Approximate values from a learned model for known or invented materials (not first-principles results):

We ran ML-DFT (r2SCAN) on monoclinic Y$_{7}$Ga$_{3}$ in C2/m, monoclinic and found that its permittivity at 633 nm (ε1) is -1.5.
We ran ML-r2SCAN+U+rVV10 on monoclinic CuMoO$_{4}$ in C2/c, monoclinic (at a temperature of 300 K) and found that its lattice thermal conductivity is 5.4 W/(m K).
We ran ML-r2SCAN shifted to the HSE06 gap on rhombohedral CaSi(SO$_{4}$)$_{3}$ in R3c, rhombohedral and found that its onset of direct absorption at 1 per μm is 7.97 eV.
We ran ML-DFT (r2SCAN) on Y6NiSi in Pm-3 and found that its interband ε2 (1.25 eV) is 29.5.